Predictions of a model fitted to DFT for real and hypothetical materials.

## C10H20CdN10O10 [P-1, No. 2]
ML-DFT-HSE06 results
estimated band gap: 4.72 eV

## Ge3S8SnSr [R-3, No. 148]
ML-HSE06+D3 results
estimated band gap: 2.08 eV